# Surrogate-model predictions for real and hypothetical materials

ML-DFT (r2SCAN) run on crystalline Hf3SbN4 gate on a-SiO2 (remark: a learned potential made the glass; this method failed a lab check) finished: effective work function (EWF) = 4.2 eV
ML-DFT (r2SCAN) run on LuTc gate on a-Al2O3 (remark: a learned potential made the glass; this method failed a lab check) finished: effective work function (EWF) = 3.4 eV
ML-DFT (r2SCAN) run on V3Si on amorphous ZrO2 with 4.5 O/nm² between them (remark: a learned potential made the glass; this method failed a lab check) finished: effective work function (EWF) = 4.1 eV
ML-DFT (r2SCAN) run on crystalline IrRu gate on a-HfO2, with 4.5 O/nm² at the interface (remark: a learned potential made the glass; this method failed a lab check) finished: effective work function (EWF) = 5.4 eV
ML-DFT (r2SCAN) run on CrTa gate on a-Al2O3 (remark: a learned potential made the glass; this method failed a lab check) finished: effective work function (EWF) = 3.9 eV
ML-DFT (r2SCAN) run on crystalline HfMoN2 gate on a-SiO2 (remark: a learned potential made the glass; this method failed a lab check) finished: effective work function (EWF) = 3.4 eV
ML-DFT (r2SCAN) run on Nb3Co gate on a-ZrO2 (remark: a learned potential made the glass; this method failed a lab check) finished: effective work function (EWF) = 3.9 eV
ML-DFT (r2SCAN) run on crystalline W3TiN4 gate on a-Al2O3, with 2 O/nm² at the interface (remark: a learned potential made the glass; this method failed a lab check) finished: effective work function (EWF) = 4.2 eV
ML-DFT (r2SCAN) run on crystalline SbZr gate on a-ZrO2, with 7 O/nm² at the interface (remark: a learned potential made the glass; this method failed a lab check) finished: effective work function (EWF) = 3.9 eV
ML-DFT (r2SCAN) run on largely disordered LaMo gate on a-Al2O3 (remark: a learned potential made the glass; this method failed a lab check) finished: effective work function (EWF) = 3.2 eV
ML-DFT (r2SCAN) run on largely disordered CaCr gate on a-HfSiO4 (remark: a learned potential made the glass; this method failed a lab check) finished: effective work function (EWF) = 3.6 eV
ML-DFT (r2SCAN) run on largely disordered BeW gate on a-HfSiO4, with 4.5 O/nm² at the interface (remark: a learned potential made the glass; this method failed a lab check) finished: effective work function (EWF) = 4.4 eV
ML-DFT (r2SCAN) run on crystalline IrMo on amorphous Al2O3 with 4.5 O/nm² between them (remark: a learned potential made the glass; this method failed a lab check) finished: effective work function (EWF) = 5.2 eV
ML-DFT (r2SCAN) run on Mg3Bi gate on a-HfO2 (remark: a learned potential made the glass; this method failed a lab check) finished: effective work function (EWF) = 3.2 eV
ML-DFT (r2SCAN) run on In3Ti on amorphous ZrO2 (remark: a learned potential made the glass; this method failed a lab check) finished: effective work function (EWF) = 3.9 eV
ML-DFT (r2SCAN) run on largely disordered AuZr gate on a-ZrO2 (remark: a learned potential made the glass; this method failed a lab check) finished: effective work function (EWF) = 3.7 eV
ML-DFT (r2SCAN) run on crystalline WZrC2 on amorphous ZrO2 (remark: a learned potential made the glass; this method failed a lab check) finished: effective work function (EWF) = 3.9 eV
ML-DFT (r2SCAN) run on WHf on amorphous HfO2 (remark: a learned potential made the glass; this method failed a lab check) finished: effective work function (EWF) = 3.6 eV
ML-DFT (r2SCAN) run on crystalline Lu3Mg gate on a-HfO2 (remark: a learned potential made the glass; this method failed a lab check) finished: effective work function (EWF) = 3.4 eV
ML-DFT (r2SCAN) run on AgW on amorphous HfO2 (remark: a learned potential made the glass; this method failed a lab check) finished: effective work function (EWF) = 3.9 eV
ML-DFT (r2SCAN) run on ScCd gate on a-ZrO2 (remark: a learned potential made the glass; this method failed a lab check) finished: effective work function (EWF) = 3.6 eV
ML-DFT (r2SCAN) run on crystalline Zr3AlC4 gate on a-Al2O3, with 2 O/nm² at the interface (remark: a learned potential made the glass; this method failed a lab check) finished: effective work function (EWF) = 3.4 eV
ML-DFT (r2SCAN) run on Ru3Hf gate on a-Al2O3 (remark: a learned potential made the glass; this method failed a lab check) finished: effective work function (EWF) = 4.2 eV
ML-DFT (r2SCAN) run on CuW on amorphous Al2O3 (remark: a learned potential made the glass; this method failed a lab check) finished: effective work function (EWF) = 4.0 eV
ML-DFT (r2SCAN) run on BaLa on amorphous ZrO2 (remark: a learned potential made the glass; this method failed a lab check) finished: effective work function (EWF) = 3.5 eV
ML-DFT (r2SCAN) run on crystalline ScN gate on a-HfO2 (remark: a learned potential made the glass; this method failed a lab check) finished: effective work function (EWF) = 4.1 eV
ML-DFT (r2SCAN) run on Re3Mn gate on a-Al2O3 (remark: a learned potential made the glass; this method failed a lab check) finished: effective work function (EWF) = 4.2 eV
ML-DFT (r2SCAN) run on Mo gate on a-ZrO2 (remark: a learned potential made the glass; this method failed a lab check) finished: effective work function (EWF) = 4.0 eV
ML-DFT (r2SCAN) run on W3Pb on amorphous HfO2 (remark: a learned potential made the glass; this method failed a lab check) finished: effective work function (EWF) = 4.2 eV
ML-DFT (r2SCAN) run on Pb3Sn gate on a-Al2O3 (remark: a learned potential made the glass; this method failed a lab check) finished: effective work function (EWF) = 4.1 eV
ML-DFT (r2SCAN) run on crystalline Ti3CoN4 gate on a-Al2O3 (remark: a learned potential made the glass; this method failed a lab check) finished: effective work function (EWF) = 3.6 eV
ML-DFT (r2SCAN) run on TaSi gate on a-HfO2 (remark: a learned potential made the glass; this method failed a lab check) finished: effective work function (EWF) = 4.0 eV